Learned estimates of DFT results for possibly hypothetical materials

When LiInSiTe4 (P21/c) is calculated with ML-r2SCAN+rVV10, the shear modulus is 11 GPa.
We ran ML-r2SCAN+rVV10 on MoB2 (10−14) (rhombohedral MoB2 type) covered by Ca (111) (remark: this method failed a lab check) and found that its work of separation is 2.6 J/m².